Values estimated by a neural network for materials that may not exist (not first-principles results)

Sr2PtGe2 (space group C2/m) by ML-DFT (r2SCAN) => lowest volume plasmon energy E_p 12.7 eV
YNi5Zn7 (space group Imm2) by ML-DFT (r2SCAN) => lowest volume plasmon energy E_p 13.4 eV